Machine-learning estimates, not calculations

At the surrogate hybrid DFT (HSE06) level, the (Si_Hf–O_i) defect complex in ZrHfO4 [Pc] (ordered alloy) (remark: shallow levels aren't counted) shows a (2-/3-) triple acceptor level above the valence band of 5.53 eV.
According to ML-hybrid DFT (HSE06), the (I_C–P_C) defect complex in cubic diamond (C) (remark: shallow levels aren't counted) has a (-/2-) double acceptor level above the valence band of 5.21 eV.
According to estimated hybrid DFT (HSE06), the (Al_Ga–Mo_Ga) defect complex in β-Ga2O3 (remark: shallow levels aren't counted) has a (3+/2+) triple donor level above the valence band of 1.32 eV.
At the ML-predicted hybrid DFT (HSE06) level, the (Be_Hf–V_O) defect complex in ferroelectric orthorhombic HfO2 (remark: shallow levels aren't counted) shows a (-/2-) double acceptor level above the valence band of 4.76 eV.
At the ML-estimated hybrid DFT (HSE06) level, the (Au_Si–Sn_Si) defect complex in diamond cubic Si [Fd-3m] (remark: shallow levels aren't counted) shows a (0/-) acceptor level above the valence band of 0.67 eV.
At the estimated hybrid DFT (HSE06) level, the (Re_Si–Ti_Si) defect complex in β-Si3N4 [P6_3/m] (remark: shallow levels aren't counted) shows a (-/2-) double acceptor level above the valence band of 4.68 eV.
At the estimated hybrid DFT (HSE06) level, the (K_Si–Sc_Si) defect complex in α-quartz SiO2 (remark: shallow levels aren't counted) shows a (3-/4-) transition level above the valence band of 4.8 eV.
According to estimated hybrid DFT (HSE06), the (C_N–Se_N) defect complex in h-BN (remark: shallow levels aren't counted) has a (+/0) donor level above the valence band of 1.32 eV.
According to ML-estimated hybrid DFT (HSE06), the (Ga_Ca–Si_F) defect complex in cubic CaF2 (remark: shallow levels aren't counted) has a (2+/+) double donor level above the valence band of 4.31 eV.
According to surrogate hybrid DFT (HSE06), Ga on Al's site next to S on O's site in θ-Al2O3 [C2/m] (remark: shallow levels aren't counted) has a (3+/2+) triple donor level above the valence band of 0.22 eV.
At the surrogate hybrid DFT (HSE06) level, the (N_Ge–V_Ge) defect complex in zinc-blende SiGe (ordered alloy) (remark: shallow levels aren't counted) shows a (-/2-) double acceptor level above the valence band of 0.89 eV.
At the surrogate hybrid DFT (HSE06) level, the (V_O–Be_i) defect complex in B4 ZnO (remark: shallow levels aren't counted) shows a (4+/2+) transition level above the valence band of 0.69 eV.
At the ML-estimated hybrid DFT (HSE06) level, the (Mn_Al–Sc_Al) defect complex in wurtzite AlN (remark: shallow levels aren't counted) shows a (+/0) donor level above the valence band of 1.3 eV.
According to ML-hybrid DFT (HSE06), the (Re_Zn–Sr_Zn) defect complex in ZnGaInO4 [P2/m] (ordered alloy) (remark: shallow levels aren't counted) has a (4+/3+) transition level above the valence band of 0.96 eV.
At the surrogate hybrid DFT (HSE06) level, the (Re_Ga–Na_i) defect complex in alpha-GaN (remark: shallow levels aren't counted) shows a (+/0) donor level above the valence band of 2.44 eV.
At the surrogate hybrid DFT (HSE06) level, the (Mn_In–Sn_In) defect complex in bixbyite In2O3 [Ia-3] (remark: shallow levels aren't counted) shows a (3+/2+) triple donor level above the valence band of 0.2 eV.
At the surrogate hybrid DFT (HSE06) level, the (C_S–Ga_Mo) defect complex in 2H-MoS2 [P6_3/mmc] (remark: shallow levels aren't counted) shows a (2-/3-) triple acceptor level above the valence band of 1.29 eV.
According to estimated hybrid DFT (HSE06), the (K_i–Li_i) defect complex in zinc-blende GaAs [F-43m] (remark: shallow levels aren't counted) has a (2+/0) transition level above the valence band of 1.26 eV.
At the surrogate hybrid DFT (HSE06) level, the (Na_i–O_i) defect complex in monoclinic ZrO2 [P2_1/c] (remark: shallow levels aren't counted) shows a (2+/+) double donor level above the valence band of 0.72 eV.
At the surrogate hybrid DFT (HSE06) level, the (P_La–O_i) defect complex in A-type La2O3 (remark: shallow levels aren't counted) shows a (0/2-) transition level above the valence band of 4.02 eV.
At the ML-predicted hybrid DFT (HSE06) level, the (F_i–N_i) defect complex in cubic Sc2O3 [Ia-3] (remark: shallow levels aren't counted) shows a (0/2-) transition level above the valence band of 3.09 eV.
According to ML-estimated hybrid DFT (HSE06), Ti on Si's site next to interstitial C in 4H-SiC [P63mc] (remark: shallow levels aren't counted) has a (0/-) acceptor level above the valence band of 2.22 eV.
At the estimated hybrid DFT (HSE06) level, the (C_O–Fe_Sn) defect complex in α-SnO [P4/nmm] (remark: shallow levels aren't counted) shows a (+/0) donor level above the valence band of 0.48 eV.
At the surrogate hybrid DFT (HSE06) level, the (K_i–Ni_i) defect complex in sinoite (Si2N2O) (remark: shallow levels aren't counted) shows a (2+/+) double donor level above the valence band of 1.6 eV.
At the surrogate hybrid DFT (HSE06) level, the (Na_Al–Ni_i) defect complex in B3 AlAs (remark: shallow levels aren't counted) shows a (+/0) donor level above the valence band of 0.09 eV.
At the ML-hybrid DFT (HSE06) level, C on O's site next to Cl on O's site in wurtzite BeO [P63mc] (remark: shallow levels aren't counted) shows a (5+/4+) transition level above the valence band of 0.24 eV.
According to ML-estimated hybrid DFT (HSE06), the (Mn_i–Na_i) defect complex in zinc-blende ZnSe (remark: shallow levels aren't counted) has a (3+/2+) triple donor level above the valence band of 0.25 eV.
According to ML-hybrid DFT (HSE06), the (Be_W–Si_W) defect complex in 2H-WSe2 (remark: shallow levels aren't counted) has a (-/2-) double acceptor level above the valence band of 0.57 eV.
At the estimated hybrid DFT (HSE06) level, the (As_Te–Fe_Cd) defect complex in zinc-blende CdTe [F-43m] (remark: shallow levels aren't counted) shows a (0/-) acceptor level above the valence band of 0.44 eV.
At the ML-predicted hybrid DFT (HSE06) level, the (Cl_O–Ti_Y) defect complex in cubic Y2O3 [Ia-3] (remark: shallow levels aren't counted) shows a (-/2-) double acceptor level above the valence band of 5.56 eV.